These calculated values have been blurred a little, so none is exact

approximate r2SCAN run on Ga2O3, interstitial Sb atom in charge state +3, β-phase finished: activation energy for migration (along [0 1 0]) = 1.3 eV
approximate r2SCAN run on MoS2 (P63/mmc), vacancy-mediated Se diffusion, bulk 2H, on S's site, paired with a vacancy of S, charge 0 (remark: At the highest saddle the closed shell isn't the lowest electronic state; If the spin changes on the way, to 2 unpaired electrons, the barrier in r2SCAN could be as low as 2.49 eV; If the spin changes on the way, to 2 unpaired electrons, the barrier in HSE06 could be as low as 2.41 eV) finished: rate-limiting migration barrier (within the (0 0 1) plane) = 2.73 eV
approximate HSE06 run on SiC (P63mc), Te hopping via vacancies, 4H, on Si's site, paired with a vacancy of Si, charge +1, unpaired electrons: 1 finished: long-range migration barrier (within the (0 0 1) plane) = 5.85 eV
approximate r2SCAN run on BN (P63/mmc), Mo interstitial carrying total charge +2, hexagonal, unpaired electrons: 2 finished: hopping barrier for long-range diffusion (within the (0 0 1) plane) = 1.99 eV
approximate HSE06 run on orthorhombic Si2N2O, interstitial Ti in the +2 charge state, unpaired electrons: 2 finished: migration enthalpy (along [0 0 1]) = 0.71 eV
approximate r2SCAN run on La2O3, -2 state of the Sn_La-V_La pair, hexagonal finished: migration energy (within the (0 0 1) plane) = 1.82 eV
approximate r2SCAN run on rhombohedral YOF, +4 state of interstitially diffusing Si (remark: In r2SCAN a form with the displaced host atom further from the guest, or the host further rearranged, lies up to 0.3 eV below the lowest compact form; In r2SCAN the search met a form with two or more host atoms on other elements' sites, 2.6 eV under the path's top; The r2SCAN search in 96 sites also met a path whose top is at only about 1.6 eV; The lowest form's or the saddle's largest moves, in the smaller cell and then in HSE06, add up to over 0.8 Å, so HSE06's value is less sure) finished: migration energy (within the (0 0 1) plane) = 2.57 eV
approximate r2SCAN run on Ir, mobile interstitial He, fcc finished: migration barrier (in all three dimensions) = 0.24 eV